## In0.0625Ga0.9375Sb/CdS0.75Te0.25 on AlSb(001)
ML-HSE06+SOC results
remark: this method failed a lab check
hole barrier from the first layer into the second: 1.3 eV

## AlAs$_{0.3125}$P$_{0.6875}$–In$_{0.5}$Ga$_{0.5}$P heterointerface, pseudomorphic on GaAs(001)
ML-HSE06+SOC results
remark: this method failed a lab check
hole barrier from the first layer into the second: -0.3 eV